Learned estimates of DFT results (not calculations)

* Zn<sub>2</sub>AlPN<sub>4</sub> (I-4), temperature: 300: ML-DFT-r2SCAN Tr(κ<sub>L</sub>)/3 of the isotopically pure material at 300 K (BTE, r2SCAN functional) 47 W/m-K
* Cu<sub>3</sub>Au<sub>3</sub>Ta<sub>2</sub>Te<sub>8</sub> (R3m), temperature: 300: ML-DFT-r2SCAN Tr(κ<sub>L</sub>)/3 of the isotopically pure material at 300 K (BTE, r2SCAN functional) 1.47 W/m-K
* RbScAs<sub>2</sub>O<sub>7</sub> (P2<sub>1</sub>/c), temp. 300 K: ML-DFT-r2SCAN κ<sub>lat</sub> without phonon-isotope scattering 1.18 W/m-K
* KHg<sub>3</sub>Mg<sub>3</sub>SnSb<sub>3</sub>Se<sub>12</sub> (R3), temperature: 300: ML-r2SCAN+rVV10 Tr(κ<sub>L</sub>)/3 of the isotopically pure material at 300 K (BTE, r2SCAN functional) 0.36 W/m-K
* Rb<sub>2</sub>PbO<sub>3</sub> (P6<sub>3</sub>/mcm): ML-DFT-r2SCAN Tr(κ<sub>L</sub>)/3 of the isotopically pure material at 300 K (BTE, r2SCAN functional) 2.92 W/m-K
* CdIn<sub>2</sub>S<sub>4</sub> (P-42m), temperature: 300: ML-r2SCAN+rVV10 Tr(κ<sub>L</sub>)/3 of the isotopically pure material at 300 K (BTE, r2SCAN functional) 6.8 W/m-K
* Cu2ZnGeS4 (I-4): ML-DFT-r2SCAN Tr(κ<sub>L</sub>)/3 of the isotopically pure material at 300 K (BTE, r2SCAN functional) 8.7 W/m-K
* ZrWTeO<sub>8</sub> (P4<sub>1</sub>), temp. 300 K: ML-DFT-r2SCAN κ<sub>lat</sub> without phonon-isotope scattering 4.5 W/m-K
* LaSb5O12 (R-3m), at 300 K: ML-DFT-r2SCAN κ<sub>lat</sub> without phonon-isotope scattering 5.5 W/m-K
* Ba(SH)F (Pnma), temp. 300 K: ML-DFT-r2SCAN κ<sub>lat</sub> without phonon-isotope scattering 1.71 W/m-K
* LiAgCdSiS<sub>4</sub> (I-4), temp. 300 K: ML-r2SCAN+rVV10 κ<sub>lat</sub> without phonon-isotope scattering 1.72 W/m-K
* Ca<sub>2</sub>MnNbO<sub>6</sub> (P2<sub>1</sub>/m), temp. 300 K: ML-r2SCAN+U κ<sub>lat</sub> without phonon-isotope scattering 4.4 W/m-K
* Na<sub>2</sub>CdF<sub>4</sub> (Pnma), temp. 300 K: ML-DFT-r2SCAN κ<sub>lat</sub> without phonon-isotope scattering 1.82 W/m-K
* PtTiCl<sub>6</sub> (Fdd2), temp. 300 K: ML-r2SCAN+U+rVV10 κ<sub>lat</sub> without phonon-isotope scattering 0.98 W/m-K
* In<sub>8</sub>SbP<sub>7</sub> (F-43m), temp. 300 K: ML-r2SCAN+rVV10 κ<sub>lat</sub> without phonon-isotope scattering 26.0 W/m-K
* RaTa<sub>4</sub>O<sub>11</sub> (P6<sub>3</sub>22), temp. 300 K: ML-DFT-r2SCAN κ<sub>lat</sub> without phonon-isotope scattering 2.30 W/m-K
* MgSe (P63mc): ML-DFT-r2SCAN Tr(κ<sub>L</sub>)/3 of the isotopically pure material at 300 K (BTE, r2SCAN functional) 25.8 W/m-K
* Ba<sub>2</sub>RhVO<sub>6</sub> (P6<sub>3</sub>/mmc), temp. 300 K: ML-DFT-r2SCAN κ<sub>lat</sub> without phonon-isotope scattering 4.1 W/m-K
* Sr<sub>3</sub>MgO<sub>4</sub> (Cmmm): ML-DFT-r2SCAN Tr(κ<sub>L</sub>)/3 of the isotopically pure material at 300 K (BTE, r2SCAN functional) 2.57 W/m-K
* Sn(BF<sub>4</sub>)F (P2<sub>1</sub>), temp. 300 K: ML-DFT-r2SCAN κ<sub>lat</sub> without phonon-isotope scattering 0.65 W/m-K
* MgZn<sub>4</sub>S<sub>5</sub> (R3m), temp. 300 K: ML-r2SCAN+rVV10 κ<sub>lat</sub> without phonon-isotope scattering 20.4 W/m-K
* Cd6HfSe8 (Fm-3m): ML-DFT-r2SCAN Tr(κ<sub>L</sub>)/3 of the isotopically pure material at 300 K (BTE, r2SCAN functional) 1.11 W/m-K
* BaNi<sub>2</sub>(AsO<sub>4</sub>)<sub>2</sub> (R-3), temp. 300 K: ML-r2SCAN+U κ<sub>lat</sub> without phonon-isotope scattering 3.5 W/m-K
* Rb<sub>2</sub>Na<sub>3</sub>IO<sub>6</sub> (C2/m), temp. 300 K: ML-DFT-r2SCAN κ<sub>lat</sub> without phonon-isotope scattering 2.09 W/m-K